Learned estimates of DFT results for materials that may not exist (not calculations):

With ML-r²SCAN+U, we obtain for BeSiO3 (R-3) a bulk modulus of 241 GPa. With ML-r2SCAN, we obtain for tetragonal Y8Pu3Si2Ni2N10 (P4/mmm) a bulk modulus of 153 GPa.